# A fitted model's guesses for possibly hypothetical materials (not calculations)

We ran ML-r2SCAN on a (1 1 1)-oriented surface of monoclinic AgC2Ir11Sc2Sn2 (No. 8) and found that its surface formation energy is 2.01 J m⁻².